ML estimates for materials that may not exist

* Cs2Gd2Mn2Ag2O9 (P21), at 300 K: ML-DFT (r2SCAN) four phonon percent of heat carrying phonons scattering 11.2